Approximate values from a learned model for real and hypothetical materials.

| formula | symmetry | functional | predicted VBM–CBM gap [eV] |
|---|---|---|---|
| InZrBr7 | Pc | ML-HSE06 | 3.65 |
| triclinic Ni2PdSe4 | No. 2 | ML-HSE06 | 0.00 |
| monoclinic MnGeSe4 | No. 10 | ML-HSE06 | 0.00 |
| LiTlNpO5 | C2/c | ML-HSE06 | 3.17 |
| PbMn3O4 | P21/c | ML-GW (G0W0@r2SCAN) | 1.77 |
| Ce2ThIBr2N3 | P4/nmm | ML-DD-r2SCANH with spin-orbit coupling | 2.21 |
| GeBAsNCl | P21 | ML-HSE06 | 2.22 |
| cubic ordered MnTe0.125S0.875 | No. 216 | ML-HSE06 | 2.68 |